Estimated by a model fitted to DFT

When the C_Mo-Hf_Mo pair in 2H-MoS2 [P63/mmc] is calculated with ML-HSE06, the E_B (neutral) is 0.77 eV.
We ran ML-HSE06 on W at an In site paired with a Na_i interstitial in InGaZnO4 [P2/m] (an ordered alloy) (remark: shallow levels aren't counted) and found that its distance of the +4/+3 level below the conduction band is 1.24 eV.